Machine-learning estimates, not calculations

Within surrogate HSE06, a nearest-neighbor pair of a Mn_i interstitial and P replacing a N atom in α-GaN is found to have an association energy for P_N(0) + Mn_i(+1) → P_N–Mn_i(+1) of 0.38 eV.
A single I atom replacing O directly beside Sc on the Hf sublattice in monoclinic HfO2 was studied in ML-HSE06, where its defect-pair binding energy for I_O(-1) + Sc_Hf(-1) → I_O–Sc_Hf(-2) equals 0.45 eV.
As on Sc's site next to Ga on O's site in bixbyite Sc2O3 was studied in ML-predicted HSE06, where its binding energy for As_Sc(+2) + Ga_O(+1) → As_Sc–Ga_O(+3) equals 1.96 eV.
Within estimated HSE06, N on O's site next to a vacancy of Hf in Hf0.5Zr0.5O2 in hafnia's polar orthorhombic form, with Hf and Zr in alternate (001) planes is found to have an energy lowering upon pairing, N_O(0) + v_Hf(-1) → N_O–v_Hf(-1) of 3.63 eV.
Within surrogate HSE06, the Si_W-Si_W pair in 2H-WS2 (P63/mmc) is found to have a binding energy (positive if they attract) (Si_W(-2) + Si_W(-1) → Si_W–Si_W(-3)) of -0.6 eV.
Within ML-estimated HSE06, an As_Hf substitution next to substitutional Na on the Hf sublattice in HfSiO4 (I41/amd) is found to have a complex binding energy, As_Hf(+1) + Na_Hf(-3) → As_Hf–Na_Hf(-2) of 1.3 eV.
Zinc substituting for silicon paired with an extra, interstitial manganese atom in β-Si3N4 was studied in ML-HSE06, where its energy lowering upon pairing, Zn_Si(-2) + Mn_i(+2) → Zn_Si–Mn_i(0) equals 3.29 eV.
Arsenic on the silicon site paired with tin on the silicon site in 3C-SiC was studied in ML-HSE06, where its reaction energy gain for As_Si(+1) + Sn_Si(0) → As_Si–Sn_Si(+1) equals -0.05 eV.
The 1NN complex of Al occupying one Sn site with P substituting for Sn in rutile SnO2 (P42/mnm) was studied in ML-estimated HSE06, where its fixed-charge binding energy for Al_Sn(-1) + P_Sn(+1) → Al_Sn–P_Sn(0) equals 0.55 eV.
Within ML-predicted HSE06, the nearest-neighbour configuration of Hf substituting for Ca and substitutional S on the F site in fluorite CaF2 is found to have a fixed-charge binding energy (q = +2) of 0.67 eV.
A single Si atom replacing Zr adjacent to Cl at an interstitial site in monoclinic ZrO2 (P21/c) was studied in estimated HSE06, where its binding energy when E_F lies at mid-gap equals 1.08 eV.
Within estimated HSE06, Zr at a site normally held by Ti immediately neighbouring a vacancy left by a missing Ti atom in anatase TiO2 (I41/amd) is found to have a stabilization energy of the pair in Zr_Ti(0) + v_Ti(0) + h⁺ → Zr_Ti–v_Ti(+1) of 0.48 eV.